# Approximate values from a learned model for real and hypothetical materials

Calculations on rhombohedral LuSiO [No. 166] with ML-r²SCAN, quasi-harmonic to first order yield a mean linear thermal expansion at 300 K by r2SCAN of 7.7 10⁻⁶/K.

With ML-r²SCAN with HSE06's shift, we obtain for Ba22.4Hf18.4O59.2 glass (remark: a learned potential made the glass; this method failed a lab check) a predicted Tauc gap of 4.98 eV.

Calculations on a-Hf0.9Ge0.1O2.45 on top of GaN with ML-r²SCAN with hybrid band edges (remark: a learned potential made the glass; this method failed a lab check) yield an electron barrier of 1.98 eV.

Calculations on monoclinic Co6Mn5Ge (011) [No. 12] with ML-r²SCAN yield a surface energy of 2.27 J/m².

Calculations on tetragonal RuCa2Dy2 (101) [No. 139] with ML-r²SCAN yield a work function of 2.82 eV.

With ML-r²SCAN, we obtain for tetragonal PaAlS4 [No. 141] (temp. 300 K) an isotopically pure lattice thermal conductivity of 5.2 W/(m K).

Calculations on In0.3125Ga0.6875As0.75Sb0.25/InAs0.6875P0.3125 on InAs(001) with ML-HSE06 + SOC (remark: this method failed a lab check) yield a hole barrier from the first layer into the second of 0.44 eV.

With ML-GGA-PBEsol, we obtain for rhombohedral NiHfB [No. 155] a resistivity at 300 K of 85 μΩ cm.

With ML-GGA-PBEsol, we obtain for orthorhombic PaNaO3 [No. 43] a predicted band gap of 2.94 eV.

With ML-r²SCAN, we obtain for γ-BeLi2SiO4 an electronic permittivity of 2.65.

Calculations on N at the Se position in tetragonal InAgSe2 [No. 122] with ML-r²SCAN+rVV10 with HSE06 band edges (remark: further charges may be stable) yield a transition level above valence band (0/-1) of 0.15 eV.

With ML-HSE06 + SOC, we obtain for CdSe/Hg0.25Mg0.75Se on CdTe(001) (remark: this method failed a lab check) an electron barrier from the first layer into the second of 0.38 eV.

Calculations on rhombohedral Sr3YB3O9 [No. 148] with ML-HSE yield a predicted band gap of 6.41 eV.

With ML-r²SCAN+U, we obtain for triclinic TiMnSiO5 [No. 2] a bulk modulus of 138 GPa.

Calculations on an YCu5(10-10)/Ge(111) Schottky contact with ML-r²SCAN+rVV10 with HSE06 band edges (remark: this method failed a lab check) yield an electron barrier of 0.57 eV.

Calculations on a film of Zr3Sc on a-Al2O3 with ML-r²SCAN (remark: a learned potential made the glass; this method failed a lab check) yield an effective work function of 3.59 eV.